These calculated values have been blurred a little, so none is exact

approximate HSE06 predicts that a nearest-neighbor pair of a missing N atom and Ga replacing an Al atom in wurtzite AlN has a neutral binding energy of 1.22 eV.

approximate HSE06 gives a vacant Si site as a nearest neighbour of C substituting for Si in zinc-blende SiGe (space group F-43m) (an ordered alloy) (remark: C_Si–v_Si can rearrange into a lower defect; C_Si(0) can rearrange into a lower defect) a pair binding energy (C_Si(0) + v_Si(-1) → C_Si–v_Si(-1)) of -0.17 eV.

approximate r2SCAN predicts that P interstitial [-1] in AlAs (space group F-43m) (zinc-blende) has a migration barrier (in all three dimensions) of 0.51 eV.

approximate HSE06 gives a complex of Si occupying one Al site and the Si-on-Al substitution at nearest-neighbour separation in α-Al2O3 a binding energy for all-neutral constituents of 2.19 eV.

approximate r2SCAN predicts that Pd_int [0] in rutile GeO2 has a migration barrier (along [0 0 1]) of 0.34 eV.

approximate HSE06 gives the F_O-V_O complex in rutile (TiO2) (remark: sensitive to the host's soft mode) a binding energy with pair and constituents neutral of 0.05 eV.

approximate HSE06 predicts that the Nb_Hf-F_i complex in monoclinic HfO2 (remark: Nb_Hf–F_i can rearrange into a lower defect; F_i can rearrange into a lower defect) has a complex binding energy for total charge 0 of 0.43 eV.

approximate HSE06 gives a nearest-neighbor pair of a Sr_Hf substitution and La in place of one Zr atom in Hf0.5Zr0.5O2 in hafnia's polar orthorhombic form, with Hf and Zr in alternate (001) planes a complex binding energy, La_Zr(0) + Sr_Hf(0) → La_Zr–Sr_Hf(0) of 0.36 eV.

approximate HSE06 predicts that S on O's site next to a vacancy of Si in α-quartz SiO2 (remark: S_O–v_Si(-4) may not be converged) has a ε(-2/-4) referenced to the valence band edge of 7.42 eV.

approximate HSE06 predicts that N in place of one S atom next to Nb replacing a W atom in tungstenite (WS2) (space group P63/mmc) has a neutral binding energy of 0.21 eV.

approximate HSE06 predicts that an extra H atom between lattice sites immediately neighbouring an extra O atom between lattice sites in diamond-cubic Ge (remark: at or just beyond a band edge in HSE06) has a +1/-1 level relative to the VBM of 0.67 eV.

approximate HSE06 predicts that La on Zr's site next to a vacancy of O in monoclinic ZrO2 (space group P21/c) has an association energy for La_Zr(-1) + v_O(0) → La_Zr–v_O(-1) of 0.27 eV.

approximate HSE06 predicts that a nearest-neighbor pair of N at an O site and substitutional F on the O sublattice in sinoite (Si2N2O) has a transition level above valence band (+1/0) of 1.48 eV.

approximate HSE06 gives Si on C's site next to interstitial H in diamond (C) (remark: Si_C–H_i(0) is lower with its parts further apart) a charge-neutral pair binding energy of 0.13 eV.

approximate HSE06 gives the nearest-neighbour pair of the Al_Si substitutional defect and the H interstitial in zircon-type ZrSiO4 a binding energy with pair and constituents neutral of 6.39 eV.

approximate HSE06 gives gallium substituting for zinc next to interstitial hydrogen in InGaZnO4 (space group P2/m) (an ordered alloy) (remark: at or just beyond a band edge in HSE06) a +2/0 charge-state transition energy above the VBM of 3.27 eV.

approximate HSE06 predicts that Cl substituting for Te and a vacancy left by a missing Te atom side by side in zinc-blende ZnTe (remark: v_Te can rearrange into a lower defect) has a binding energy of the pair in charge state +3 of -0.78 eV.

approximate HSE06 gives Mg on Zn's site next to Mg on Zn's site in zincite (ZnO) a binding energy (positive if they attract) (Fermi level at the valence band's top) of -0.05 eV.

approximate HSE06 predicts that a vacancy left by a missing Sr atom next to substitutional Mg on the Ti site in tetragonal SrTiO3 (remark: sensitive to the host's soft mode; the perfect host can distort, which the reference lacks; Mg_Ti–v_Sr(-4) may not be converged) has a binding energy evaluated at mid-gap of 0.28 eV.

approximate r2SCAN gives mobile interstitial Be in charge state +2 in MoS2 (bulk 2H) a migration barrier (within the (0 0 1) plane) of 0.56 eV.

approximate r2SCAN predicts that migration of interstitial Pt in WSe2 (space group P63/mmc) (bulk 2H, charge 0) has a kinetic barrier to long-range diffusion (within the (0 0 1) plane) of 0.89 eV.

approximate HSE06 predicts that a nearest-neighbor pair of a nickel interstitial and a sulfur atom occupying a silicon site in diamond cubic Si has a neutral binding energy of 0.98 eV.

approximate HSE06 gives the Te_Sb-Te_Sb complex in zinc-blende GaSb a charge-neutral pair binding energy of 0.1 eV.

approximate HSE06 predicts that substitutional N on the O sublattice beside Ga replacing an In atom in bixbyite In2O3 has a binding energy (positive if they attract) (Ga_In(0) + N_O(-1) → Ga_In–N_O(-1)) of 0.22 eV.

approximate HSE06 predicts that F on C's site next to N on C's site in 4H-SiC (space group P63mc) has a charge-neutral pair binding energy of 1.35 eV.

approximate HSE06 predicts that the nearest-neighbour pair of an empty La lattice site and the Mg_Al substitutional defect in rhombohedral LaAlO3 (space group R-3c) has a transition level above valence band (-3/-4) of 0.91 eV.

approximate HSE06 predicts that the nearest-neighbour configuration of the B vacancy and the C-on-N substitution in BN (space group F-43m) (remark: C_N–v_B can rearrange into a lower defect) has a neutral complex dissociation energy of 1.9 eV.

approximate HSE06 gives the first-neighbour pair formed by one Si atom in place of a host Hf atom and an empty O lattice site in hafnon, HfSiO4 an association energy for Si_Hf(-1) + v_O(0) → Si_Hf–v_O(-1) of 1.1 eV.

approximate HSE06 predicts that one Sn atom in place of a host Ga atom as a nearest neighbour of one Ga atom in place of a host As atom in cubic GaAs (remark: Ga_As–Sn_Ga(+1) can rearrange into a lower defect; Ga_As–Sn_Ga(0) can rearrange into a lower defect) has a thermodynamic +1/0 level above the valence band of -0.08 eV.

approximate r2SCAN predicts that Li in interstitial configuration, q = +1 in zinc-blende BAs has a migration barrier (in all three dimensions) of 1.6 eV.

approximate HSE06 predicts that the nearest-neighbour configuration of substitutional Zn on the Cu site and a single Cu vacancy in Cu2O (space group Pn-3m) has an energy released by the reaction Zn_Cu(+1) + v_Cu(-1) → Zn_Cu–v_Cu(0) of 1.68 eV.

approximate r2SCAN gives diffusing B interstitials in charge state -1 in rhombohedral YOF (remark: At the lowest form the closed shell isn't the lowest electronic state) a kinetic barrier to long-range diffusion (within the (0 0 1) plane) of 0.79 eV.